Estimates only: a machine-learned model predicted what each named method would give, and no value below is a calculation or measurement. Some random noise has been added.

When the interface between Ir (001) and anti-CdI2-type Nb2C (01-11) containing S at 7.3 atoms per nm² (remark: not checked against measurements) is treated with ML-estimated DFT-r2SCAN, the work of separation is about 1.4 J/m2.
At the ML-estimated DFT-HSE06 level, the pair binding energy (positive = bound) for neutral defects for a substitutional hafnium impurity at the germanium site neighboring a substitutional carbon impurity at the germanium site (HfGe–CGe) in zinc-blende Si0.5Ge0.5 (an ordered alloy) is 0.46 eV.
The table lists the ML-estimated r²SCAN+rVV10 separation energy per unit area (after relaxation, impurity kept on the side that minimizes the energy) for an overlayer of Pt (001) on wurtzite-type ZnO (10-10) with O at 0.82 monolayer coverage at the buried interface (remark: this method failed a lab check: a work of adhesion's change between two substrates) as about 1.37 J/m2.
In this work, the binding energy Eb (energy released on pairing) for neutral pair from neutral constituents for a S–Ru defect pair (S_Si–Ru_i) in silicon-I at the ML-estimated DFT-HSE06 level is 1.05 eV.
When a layer of Rh (111) on a substrate of rutile-type MgF2 (101) with B at an areal density of 11.8 nm^-2 sandwiched between them (remark: not checked against measurements) is treated with ML-estimated DFT-r2SCAN, the relaxed work of separation is 0.0 J/m2.
This section concerns Co2Si-type Ni2Si (101) covered first with B at a dose of 2.1e14 cm^-2 and then with Cu3Au (111) (remark: not checked against measurements), whose work of separation (relaxed separated slabs minus the joined interface, per unit area, with the impurity on its preferred side) in ML-estimated DFT-r2SCAN is 2.6 J/m2.
The entry for a layer of Ir (001) on a substrate of zabuyelite-type Li2CO3 (001) with Mn at an areal density of 2.9 nm^-2 sandwiched between them (remark: not checked against measurements) records the ML-estimated DFT-r2SCAN film-substrate work of separation (including relaxation, with the impurity remaining on the surface where it is more stable) as 0.50 J/m2.
Within the ML-estimated DFT-HSE06 approximation, the total neutral-cluster binding energy for a vacancy whose nearest neighbours include four Te in diamond cubic Si (Fd-3m) takes the value 11.0 eV.
Applied to C on the Si sublattice in the interfacial region of La5Si3/Si (100) (remark: an idealized interface), ML-estimated DFT-r2SCAN gives the interfacial segregation energy as -1.13 eV.
If ML-estimated DFT-HSE06 is used for Bi on Ge's site next to interstitial Co in diamond-cubic Ge (Fd-3m), the resulting pairing energy (neutral pair from neutral constituents, > 0 is attractive) is 0.5 eV.
